* BeLu2Te4 (I-42m): ML-r²SCAN valence-band separation E_v1 − E_v2 0.05 eV
* K2Na3Si6Ge4N15 (Pm): ML-r²SCAN maximum thin-film energy harvesting figure of merit 0.8 GPa
* Zr7ScAl8Co8NiPd7 (F-43m): ML-r²SCAN ρ 7.5 g/cm^3
* LaAgIr2Al (Imm2): ML-r²SCAN Debye velocity 2.0 km s⁻¹
* LuMn3GeO7 (Fddd): ML-r2SCAN+U shifted to the HSE06 gap direct absorption onset at α = 1 μm⁻¹ 3.1 eV
* VI3 (P-1): ML-r2SCAN+U+rVV10 F_vib(298 K) -62 meV per atom
* MgZn2WN4 (Pmn21): ML-HSE clamped-ion polarisability 14 Å³ per formula unit
* CaGa3Ag2 (P6/mmm): ML-r²SCAN 11 component of the elastic stiffness tensor in Voigt notation 106 GPa